Rough figures, taken from calculations and perturbed at random

m-HfO2, Mg_Hf-Mg_Hf / approximate HSE06 hybrid DFT (remark: the host may rearrange around Mg_Hf–Mg_Hf(+1); a lower state of Mg_Hf–Mg_Hf(+1) may be missing; the host may rearrange around Mg_Hf(+1)) / binding energy E_b (positive = bound) for Mg_Hf⁰ + Mg_Hf⁺ -> (Mg_Hf–Mg_Hf)⁺: 0.62 eV
4H-SiC (P63mc, No. 186), H_i-V_Si / approximate HSE06 hybrid DFT (remark: v_Si–H_i can rearrange into a lower defect; v_Si can rearrange into a lower defect) / binding energy E_b (positive = bound) for V_Si⁰ + H_i⁻ -> (V_Si–H_i)⁻: 4.31 eV